Estimated by a model fitted to DFT

Calculations on P63/mmc AuSn(0001) on I41/amd YSi2(101) with ML-predicted r2SCAN+rVV10 yield a work of separation of 2.26 J/m².
With ML-predicted r2SCAN+rVV10, we obtain for a film of cubic YZn (100) on cubic niobium (100) a work of separation of 3.29 J/m².